A fitted model's guesses for known or invented materials (not first-principles results).

formula & space group & method & long-wavelength Δn \\
\hline
La4 O8 Se4 Ti3 & C2 & ML-r²SCAN shifted to the HSE06 gap & 0.14 \\
Cr1 Ge1 Se3 & R3̄ & ML-r²SCAN+rVV10 shifted to the HSE06 gap & 0.4 \\
Bi2 Pd1 Ru1 Zr2 & I4̄2d & ML-r²SCAN shifted to the HSE06 gap + SOC & 0.015 \\
As1 I3 Li6 & I4/m & ML-r²SCAN shifted to the HSE06 gap & 0.009 \\